Values estimated by a neural network (not simulated directly)

According to ML-r2SCAN with HSE06's shift, glassy Al0.69Hf0.23W0.08O1.735 (remark: a learned potential made the glass; this method failed a lab check) has an estimated Eg (Tauc) of 4.5 eV.

According to ML-r2SCAN+rVV10, a film of CuZn(110) on ZrSi(111) (FeB structure) (remark: this method failed a lab check) has an interfacial cleavage energy of 2.6 J m⁻².

According to ML-r²SCAN, NbZnBeLaN4 (I-4) has a B0 of 141 GPa.

At the ML-r²SCAN level, Mn2AmYb12B9O30 (R-3m) shows an estimated bandgap of 0.0 eV.

At the ML-r2SCAN+rVV10 level, C16H22N10O10 (R-3m) shows a me* of 8 m0.

According to ML-r2SCAN+rVV10 with HSE06 band edges, hexagonal Hf5Al3N(10-10) on top of cubic ZrO2(111) (remark: this method failed a lab check) has an electron injection barrier of 0.9 eV.

According to ML-r²SCAN, the (120) surface of Li2CdGeO4 (Pmn21) has a valence band maximum below the vacuum level of 6.2 eV.

At the ML-r2SCAN+rVV10 level, MgAl2Te2S2 (R-3m) shows a formation energy from the elements of -1.0 eV per atom.

According to ML-r²SCAN, the Ge(111)–CaGa2 interface has an energy per unit interface area of 0.3 J m⁻².

At the ML-r²SCAN level, the (10-10) surface of ZrCoMg (P-62m) shows a work function φ of 3.5 eV.

According to ML-HSE06, on the structure from r2SCAN+U, Sn2CaBaO6 (Fm-3m) has an optical dielectric constant of 3.9.

According to ML-r²SCAN, V3Zr on amorphous Al2O3 with 4.5 O/nm² between them (remark: a learned potential made the glass; this method failed a lab check) has an effective work function of 3.7 eV.

According to ML-HSE06 with spin–orbit coupling, the interface of GaP with ZnS1−xTex (x = 0.5625), strained to GaSb (001) (remark: this method failed a lab check) has an electron barrier from GaP into ZnS0.4375Te0.5625 of 0.7 eV.

According to ML-r²SCAN, SnCa2Se4 (Cmmm) has a G of 25 GPa.

At the ML-r²SCAN level, the (120) surface of Cd5S4Se (I-4) shows a DFT-r2SCAN adsorption energy of atomic oxygen of 2.3 eV.

At the ML-r2SCAN with HSE06 band edges level, the diamond(111)–EuSi2 interface (remark: this method failed a lab check) shows an electron injection barrier of 4.0 eV.

According to ML-HSE06, on the structure from r2SCAN+rVV10, Mg7BaS8 (R3) has a high-frequency dielectric constant (HSE06) of 4.0.

According to ML-r2SCAN+rVV10 with HSE06 band edges, rhombohedral Ba3Nb2O8(0001) on tetragonal CaHI(001) has a hole barrier from Ba3Nb2O8 into CaHI of 1.0 eV.

At the ML-r2SCAN+rVV10 level, a film of Ni(001) on Al-terminated Ti2AlC(0001) (211 MAX structure) (remark: this method failed a lab check) shows an interfacial cleavage energy of 4.6 J m⁻².

At the ML-LDA level, the (111) surface of Y3CTe (Cmcm) shows a work function φ of 3.2 eV.

According to ML-r2SCAN+rVV10, SnPb2Fe3(310) surface (Cmc21) has a work function φ of 4.2 eV.

According to ML-r2SCAN+rVV10, monolayer GeS on Cu(100) has an unrelaxed W_sep of 1.3 J m⁻².

According to ML-r2SCAN+rVV10, quasi-harmonic to first order, GaTlTe2 (I4/mcm) has a mean linear thermal expansion coefficient at 300 K from r2SCAN of 22 ppm/°C.

At the ML-r2SCAN+rVV10 with HSE06 band edges level, Imma Zn2SnO4(001) [spinel (100)] on Pnnm RuSb2(010) shows a hole barrier from Zn2SnO4 into RuSb2 of -2.0 eV.